Calculated results with some random noise added

| compound | space group | system | method | remark | result |
|---|---|---|---|---|---|
| monoclinic ZrO2 | P21/c | Ti_Zr-V_O pair | approximate HSE06 | - | binding energy (positive if they attract) (between neutral defects) 0.94 eV |
| HfZrO4 | Pc | Sr substituting for Hf directly beside a single Sc atom replacing Hf, an ordered alloy | approximate HSE06 | the host may rearrange around Sc_Hf–Sr_Hf(+2); the host may rearrange around Sr_Hf(+2) | complex binding energy, Sc_Hf(0) + Sr_Hf(+2) → Sc_Hf–Sr_Hf(+2) 0.66 eV |
| monoclinic HfO2 | - | silicon substituting for hafnium paired with substitutional strontium on the hafnium sublattice | approximate HSE06 | the host may rearrange around Si_Hf–Sr_Hf(0); the host may rearrange around Sr_Hf(0) | neutral binding energy 1.29 eV |
| 4H-SiC | - | O on the C sublattice next to one O atom in place of a host C atom | approximate HSE06 | O_C–O_C(+4) may not be converged | complex binding energy for total charge +4 -1.85 eV |